Estimates, from a fitted model

# ML-estimated bulk modulus [GPa]
BaMo2P2S12 | 21
Ru2P3 | 200
Cr2GeO4 | 130
cesium phosphide (CsP8) | 17
GaTeF0.2Cl0.8 | 24
Ta3Bi3N4O18 | 60
strontium gadolinium chromium sulfide (SrGd2Cr2S7) | 80
hafnium europium carbide (Hf0.6Eu0.4C0.97) | 150
indium aluminum selenide (In0.4Al0.6Se) (P-6m2, No. 187) | 27
calcium gallium oxide (Ca0.98Ga0.02O) | 110
Fe(SbTe2)2 | 28
barium manganese silicide (BaMn2Si9) | 100
GeS0.4Se1.6 (P4_2/nmc, No. 137) | 25
FeBrO (Pmmn, No. 59) | 33
iron iridium phosphide (FeIrP) | 220
NbP2 (niobium diphosphide) (C2/m, No. 12) | 180
LuAlAu2 intermetallic | 120
YSi2C2 | 130
PN2 | 140
Ta2AlB | 220
TlCr2Sb2PO11 | 90
calcium magnesium lead oxide (CaMgPb3O8) | 120
Ge0.89Fe0.11Te | 39
TiCoCu intermetallic | 160
CeGa7Pd2 | 90
zirconium nitride (Zr6N5) | 220
Fe0.56Pt0.44 intermetallic | 220
Sr(FeSn3)4 | 77
Cs2MnH6 | 12
P2Pd3O1.2S6.8 | 17
Sr2ZnCu2(BiO4)2 | 75
P2Fe2PbO8F2 (C2/m, No. 12) | 90